Machine-learning estimates, not calculations

tetragonal NbGa3(101) grown on rhombohedral RbIO3(11-20); ML-predicted r2SCAN+rVV10 (remark: this method failed a lab check: work of separation); work of separation 1.55 J/m²
hexagonal ZrB2(10-11) grown on tetragonal Nb3Si2(111); ML-predicted r2SCAN+rVV10; work of separation 3.81 J/m²
cubic LaBi(100) grown on orthorhombic AlGaN2(100) [wurtzite (11-20)]; ML-predicted r2SCAN+rVV10 (remark: this method failed a lab check: work of separation); work of separation 0.99 J/m²
cubic LiZn(100) grown on orthorhombic Cu3Al(021); ML-predicted r2SCAN+rVV10; work of separation 2.18 J/m²
cubic PdAs2(100) grown on cubic GaP(100); ML-predicted r2SCAN+rVV10 (remark: this method failed a lab check: work of separation); work of separation 1.45 J/m²
monoclinic ZrSe3(001) grown on cubic CdSe(110); ML-predicted r2SCAN+rVV10; work of separation 0.23 J/m²
cubic Au(110) grown on hexagonal WN(0001); ML-predicted r2SCAN+rVV10; work of separation 3.39 J/m²
hexagonal Ta5N6(0001) grown on cubic ZrB12(111); ML-predicted r2SCAN+rVV10; work of separation 4.15 J/m²
P-3m1 Ti2O(01-11) on I-42d CdSiAs2(110); ML-predicted r2SCAN+rVV10 (remark: this method failed a lab check: work of separation); work of separation 1.94 J/m²
monoclinic Ir4Si5(10-1) grown on hexagonal GaS(0001); ML-predicted r2SCAN+rVV10 (remark: this method failed a lab check: work of separation); work of separation 0.62 J/m²
P42/mnm RuO2(100) on R-3m RbNdO2(10-14); ML-predicted r2SCAN+rVV10 (remark: this method failed a lab check: work of separation); work of separation 1.26 J/m²
P63/mmc Re(0001) on I-42d CuInSe2(101); ML-predicted r2SCAN+rVV10 (remark: this method failed a lab check: work of separation); work of separation 1.78 J/m²